Approximate values from a learned model for known or invented materials.

Cr3Ga on ZnS(001) was studied in ML-r2SCAN with HSE06 band edges (remark: this method failed a lab check), where its Schottky barrier to the conduction band equals 1.27 eV.

Within ML-r2SCAN with HSE06 band edges, a CoSi/α-Ga2O3 (0001) Schottky contact (remark: this method failed a lab check) is found to have a Schottky barrier to the conduction band of 0.53 eV.

Within ML-r2SCAN with HSE06 band edges, a ZrNi2Ga/β-Ga2O3 (100) Schottky contact (remark: this method failed a lab check) is found to have a Schottky barrier to the conduction band of 0.09 eV.

Within ML-r2SCAN with HSE06 band edges, Sn4As3 on AlSb(001) (remark: this method failed a lab check) is found to have a Schottky barrier to the conduction band of 0.92 eV.

Within ML-r2SCAN with HSE06 band edges, an YIr/AlN (10-10) Schottky contact (remark: this method failed a lab check) is found to have a Schottky barrier to the conduction band of 2.58 eV.

YPt2 on Si(001), with segregated Te was studied in ML-r2SCAN with HSE06 band edges (remark: this method failed a lab check), where its Schottky barrier to the conduction band equals 0.40 eV.

Within ML-r2SCAN with HSE06 band edges, a ZrPt3/GaN (0001) Schottky contact (remark: this method failed a lab check) is found to have a Schottky barrier to the conduction band of 1.32 eV.

a Mg2Er/AlGaAs2 (110) Schottky contact was studied in ML-r2SCAN with HSE06 band edges (remark: this method failed a lab check; 4f levels left out), where its Schottky barrier to the conduction band equals 0.69 eV.

Within ML-r2SCAN with HSE06 band edges, W on GaN(000-1) (remark: this method failed a lab check) is found to have a Schottky barrier to the conduction band of 1.06 eV.

a Mo3Ga/AlN (000-1) Schottky contact was studied in ML-r2SCAN with HSE06 band edges (remark: this method failed a lab check), where its Schottky barrier to the conduction band equals 2.62 eV.

an YSe/InP (110) Schottky contact was studied in ML-r2SCAN with HSE06 band edges (remark: this method failed a lab check), where its Schottky barrier to the conduction band equals 0.30 eV.

Within ML-r2SCAN with HSE06 band edges, a FeAl/c-BN (001) Schottky contact (remark: this method failed a lab check) is found to have a Schottky barrier to the conduction band of 2.91 eV.

Within ML-r2SCAN with HSE06 band edges, an OsB2/ZnO (000-1) Schottky contact (remark: this method failed a lab check) is found to have a Schottky barrier to the conduction band of -0.02 eV.

a ScRh3/InP (001) Schottky contact was studied in ML-r2SCAN with HSE06 band edges (remark: this method failed a lab check), where its Schottky barrier to the conduction band equals 0.27 eV.

Within ML-r2SCAN with HSE06 band edges, an IrGa/InGaP2 (001) Schottky contact (remark: this method failed a lab check) is found to have a Schottky barrier to the conduction band of 0.82 eV.

a Hf3Rh5/Ge (111) Schottky contact was studied in ML-r2SCAN with HSE06 band edges (remark: this method failed a lab check), where its Schottky barrier to the conduction band equals 0.59 eV.